crystal  space group  system  method  tunnelling percent of conductivity
Ba2GeO4  P21/c  at 300 K  ML-DFT-r2SCAN  34.8
Li4GaSbO6  C2  at 300 K  ML-DFT-r2SCAN  12.1